Machine-learning estimates, not calculations

a film of cubic PaIr$_3$(100) on tetragonal V$_5$Si$_3$(100) was studied in ML-predicted r²SCAN+rVV10, where its work of separation equals 5.57 J/m². Within ML-predicted r²SCAN+rVV10, a film of hexagonal C(0001) on orthorhombic Ca$_3$SiO(110) (remark: this method failed a lab check: work of separation) is found to have a work of separation of 0.63 J/m². a film of tetragonal Zr$_2$Si(211) on tetragonal ZnSb$_2$O$_6$(100) was studied in ML-predicted r²SCAN+rVV10 (remark: this method failed a lab check: work of separation), where its work of separation equals 4.25 J/m². a film of orthorhombic CuTe(001) on tetragonal CuAlSe$_2$(101) was studied in ML-predicted r²SCAN+rVV10 (remark: this method failed a lab check: work of separation), where its work of separation equals 0.21 J/m². a film of cubic Sc$_3$InN(100) on cubic CoSi(100) was studied in ML-predicted r²SCAN+rVV10, where its work of separation equals 3.68 J/m². a film of cubic Cu$_3$NbSe$_4$(100) on cubic GaP(110) was studied in ML-predicted r²SCAN+rVV10, where its work of separation equals 0.62 J/m². Within ML-predicted r²SCAN+rVV10, Fm-3m TbAs(100) on C2/m Gd3BiO3(20-1) (remark: this method failed a lab check: work of separation) is found to have a work of separation of 1.02 J/m². a film of cubic K(110) on hexagonal ZrTe(10$\bar{1}$0) was studied in ML-predicted r²SCAN+rVV10, where its work of separation equals 0.79 J/m². Within ML-predicted r²SCAN+rVV10, a film of cubic CoGa(110) on cubic LaRu$_2$(100) is found to have a work of separation of 3.06 J/m². a film of rhombohedral RbHoSe$_2$(10$\bar{1}$4) on rhombohedral RbDyO$_2$(10$\bar{1}$4) was studied in ML-predicted r²SCAN+rVV10, where its work of separation equals 0.66 J/m². a film of orthorhombic GeF$_2$(011) on monoclinic Ca$_3$WO$_6$(001) was studied in ML-predicted r²SCAN+rVV10, where its work of separation equals 1.47 J/m². Within ML-predicted r²SCAN+rVV10, a film of orthorhombic SrBi$_2$Ta$_2$O$_9$(110) on orthorhombic BaPdS$_2$(110) is found to have a work of separation of 0.93 J/m². Within ML-predicted r²SCAN+rVV10, a film of cubic TiTc(110) on hexagonal CuS(0001) is found to have a work of separation of 4.02 J/m². a film of trigonal TiS$_2$(0001) on monoclinic Y$_2$GeO$_5$(20$\bar{1}$) was studied in ML-predicted r²SCAN+rVV10, where its work of separation equals 0.39 J/m². Within ML-predicted r²SCAN+rVV10, a film of cubic Li(100) on tetragonal V$_3$S(110) is found to have a work of separation of 1.56 J/m². Within ML-predicted r²SCAN+rVV10, a film of cubic ZrRu(100) on tetragonal RbAlF$_4$(111) (remark: this method failed a lab check: work of separation) is found to have a work of separation of 1.11 J/m². a film of hexagonal Ni$_3$N(10$\bar{1}$1) on tetragonal Mo$_3$B$_2$(201) was studied in ML-predicted r²SCAN+rVV10, where its work of separation equals 4.64 J/m². Cmcm VB(010) on Pm-3m SrTiO3(100) was studied in ML-predicted r²SCAN+rVV10 (remark: this method failed a lab check: work of separation), where its work of separation equals 2.67 J/m². F-43m AlSb(110) on Imma SiB3(100) was studied in ML-predicted r²SCAN+rVV10, where its work of separation equals 2.29 J/m². Within ML-predicted r²SCAN+rVV10, a film of cubic PrH$_2$(111) on orthorhombic BaCl$_2$(001) (remark: this method failed a lab check: work of separation) is found to have a work of separation of 0.41 J/m². C2/m Nb6C5(11-1) on I4/mcm Co2B(211) was studied in ML-predicted r²SCAN+rVV10, where its work of separation equals 3.41 J/m². a film of cubic ThN(100) on hexagonal Tc(10$\bar{1}$1) was studied in ML-predicted r²SCAN+rVV10, where its work of separation equals 3.33 J/m². Within ML-predicted r²SCAN+rVV10, R-3 Ba2BiSbO6(10-11) on R-3 CaPtF6(01-12) is found to have a work of separation of 0.67 J/m². a film of hexagonal Pt$_2$Si$_3$(0001) on cubic Ta(100) was studied in ML-predicted r²SCAN+rVV10, where its work of separation equals 4.41 J/m². a film of cubic TiTc(100) on rhombohedral Al$_2$O$_3$(01$\bar{1}$2) was studied in ML-predicted r²SCAN+rVV10 (remark: this method failed a lab check: work of separation), where its work of separation equals 1.59 J/m². a film of cubic Ti$_2$C(111) on hexagonal Pt$_2$B(10$\bar{1}$0) was studied in ML-predicted r²SCAN+rVV10, where its work of separation equals 5.71 J/m². a film of rhombohedral Ge$_4$As$_2$Te$_7$(0001) on orthorhombic Ag$_2$BaSnS$_4$(010) was studied in ML-predicted r²SCAN+rVV10, where its work of separation equals 0.28 J/m². Within ML-predicted r²SCAN+rVV10, a film of orthorhombic Ni$_2$Si(101) on tetragonal ThCl$_4$(100) (remark: this method failed a lab check: work of separation) is found to have a work of separation of 0.4 J/m². R-3c LaCuO3(01-12) on P-3m1 Co2AlSi2(01-11) was studied in ML-predicted r²SCAN+rVV10, where its work of separation equals 4.33 J/m². Within ML-predicted r²SCAN+rVV10, a film of orthorhombic Al$_4$CO$_4$(010) on tetragonal ZrSiO$_4$(110) is found to have a work of separation of 1.36 J/m². P-3m1 Ta2C(10-10) on I-43d Cu15Si4(100) was studied in ML-predicted r²SCAN+rVV10, where its work of separation equals 4.59 J/m². Within ML-predicted r²SCAN+rVV10, a film of hexagonal ZrB$_2$(0001) on trigonal ZrS$_2$(0001) (remark: this method failed a lab check: work of separation) is found to have a work of separation of 2.51 J/m².